Estimated by a model fitted to DFT

InSe(0001) [P6₃/mmc] with a rhombohedral CsICl₂(101̄1) overlayer; ML-estimated r²SCAN+rVV10; ideal work of separation (W_sep) 0.2 J/m2
tetragonal Cu₂CdSiTe₄(001) with a cubic ScAs(100) overlayer; ML-estimated r²SCAN+rVV10 (remark: this method failed a lab check: work of separation); ideal work of separation (W_sep) 0.6 J/m2
hexagonal YCu₅(101̄0) with an orthorhombic Ru₂Si(001) overlayer; ML-estimated r²SCAN+rVV10; ideal work of separation (W_sep) 3.4 J/m2
cubic ScN(100) with an orthorhombic BaB₂Se₆(001) overlayer; ML-estimated r²SCAN+rVV10; ideal work of separation (W_sep) 0.4 J/m2